Formula; Functional; Remark; Result
In0.4375Ga0.5625As/In0.4375Ga0.5625As0.9375Sb0.0625 on InAs0.25P0.75(001); ML-HSE06+SOC; this method failed a lab check; hole barrier from the first layer into the second -0.05 eV
Mo3Ga on H-terminated diamond(110); ML-r²SCAN; -; interface energy 1.48 J/m²